Properties predicted by machine learning for materials that may not exist (not first-principles results):

* RbBaF3 (110) surface (space group #221), from the bulk band edges: ML-r2SCAN ionization energy 7.04 eV
* BeAl2SiAs4 (001) surface (space group #121), from the bulk band edges: ML-HSE06 ionization energy 5.52 eV